Estimated by a model fitted to DFT

According to surrogate HSE06, a lanthanum atom occupying a boron lattice site neighboring a vacancy on the boron sublattice in zinc-blende BN has a complex binding energy (Fermi energy at the conduction band edge, energy cost of separating the pair) of 1.81 eV.

According to surrogate HSE06, a gallium atom occupying a lanthanum lattice site neighboring a germanium atom occupying a lanthanum lattice site in A-La2O3 (remark: shallow levels aren't counted) has a (+1/-1) defect level above the top of the valence band of 3.41 eV.

At the ML-predicted HSE06 level, a beryllium atom occupying a silicon lattice site neighboring an iodine atom occupying a carbon lattice site in 4H-SiC (remark: shallow levels aren't counted) shows a (0/-1) defect level below the bottom of the conduction band of 0.46 eV.

According to ML-HSE06, sodium at an interstitial site neighboring interstitial oxygen in polar orthorhombic HfO2 (space group Pca21) has a complex binding energy (neutral defects, energy cost of separating the pair) of 3.27 eV.

According to surrogate HSE06, an iron atom occupying an aluminum lattice site neighboring a tungsten atom occupying an aluminum lattice site in α-Al2O3 (remark: shallow levels aren't counted) has a (0/-1) defect level above the top of the valence band of 5.62 eV.

According to ML-HSE06, interstitial titanium diffusion in zircon-type ZrSiO4 (charge state +3) has a migration barrier of 0.63 eV.

According to ML-predicted HSE06, substitutional silver neighboring substitutional boron in cubic diamond (C) (remark: shallow levels aren't counted) has a (0/-1) defect level above the top of the valence band of 2.26 eV.

According to ML-estimated HSE06, an arsenic atom occupying an oxygen lattice site neighboring a scandium atom occupying a silicon lattice site in alpha-quartz SiO2 (remark: shallow levels aren't counted) has a (0/-1) defect level below the bottom of the conduction band of 3.51 eV.